Estimated by a model fitted to DFT

Compound	Method	Ideal work of separation (W_sep) [J/m²]
cubic CsPbBr3(110)/KNbO3(100)	ML-estimated r2SCAN+rVV10	0.4
TiAl(110)/ScRh3(100)	ML-estimated r2SCAN+rVV10	6.5
Ni3P(110)/Cr3Si(100)	ML-estimated r2SCAN+rVV10	3.8
YB12(111)/LuIr2(111)	ML-estimated r2SCAN+rVV10	6.1